Values estimated by a neural network for materials that may not exist

Within ML-r2SCAN meta-GGA, Ho₂Te₄O₁₁ in No. 15 is found to have an electron density of states mass of 4 m_e.
KLi2SnCl6 in R3 was studied in ML-r2SCAN+rVV10, where its electron density of states mass equals 4 m_e.
CaC₂GeS₄ in No. 121 was studied in ML-r2SCAN meta-GGA, where its electron density of states mass equals 1.7 m_e.
Within ML-r2SCAN meta-GGA, CaSe₂ in No. 140 is found to have an electron density of states mass of 2.0 m_e.
Within ML-r2SCAN meta-GGA, ordered KRb₀.₅Na₀.₅CO₃ in No. 2 is found to have an electron density of states mass of 0.6 m_e.
Ag₃Y₆O₁₀I in No. 62 was studied in ML-r2SCAN meta-GGA, where its electron density of states mass equals 0.6 m_e.
Cs3Sr2PaS6 in C2/m was studied in ML-r2SCAN+rVV10, where its electron density of states mass equals 20 m_e.
Cs4Zn2PbSn in Amm2 was studied in ML-r2SCAN meta-GGA, where its electron density of states mass equals 0.9 m_e.
Rb₂NaNpSe₄ in No. 10 was studied in ML-r2SCAN+rVV10, where its electron density of states mass equals 6 m_e.
Within ML-r2SCAN+rVV10, KNaMgVCl₉ in No. 63 is found to have an electron density of states mass of 5 m_e.
C₁₂F₁₃BrO₂ in No. 5 was studied in ML-r2SCAN+rVV10, where its electron density of states mass equals 6 m_e.
Within ML-r2SCAN meta-GGA, Cs2SeO4 in Pnma is found to have an electron density of states mass of 0.5 m_e.
Within ML-r2SCAN+rVV10, Na2PuBr2I4 in I4/mmm is found to have an electron density of states mass of 11 m_e.
Within ML-r2SCAN+U, Ca₂NiTiO₆ in No. 148 is found to have an electron density of states mass of 2.6 m_e.
CaF₃ in No. 129 was studied in ML-r2SCAN+U, where its electron density of states mass equals 14 m_e.
Ruddlesden-Popper BaLa₂Fe₂O₇ was studied in ML-r2SCAN+U, where its electron density of states mass equals 18 m_e.
Within ML-r2SCAN+rVV10, LaH₂₁C₂₈N₄O₁₂ in No. 2 is found to have an electron density of states mass of 9 m_e.
CaN4H8Te in P21 was studied in ML-r2SCAN+rVV10, where its electron density of states mass equals 0.6 m_e.
NaSbP2S6 in P21 was studied in ML-r2SCAN+rVV10, where its electron density of states mass equals 4 m_e.
Within ML-r2SCAN meta-GGA, CaSnGe₃O₉ in No. 188 is found to have an electron density of states mass of 0.4 m_e.
ordered Cs₂MgSi₀.₅Ge₀.₅Te₄ in No. 1 was studied in ML-r2SCAN+rVV10, where its electron density of states mass equals 1.4 m_e.
Rb₂MnAuSe₄ in No. 38 was studied in ML-r2SCAN+rVV10, where its electron density of states mass equals 1.8 m_e.
Within ML-r2SCAN+U+rVV10, SrCo₄(TeO₃)₄Cl₂ in No. 15 is found to have an electron density of states mass of 5 m_e.
Li₂CeTe₃ in No. 15 was studied in ML-r2SCAN meta-GGA, where its electron density of states mass equals 29 m_e.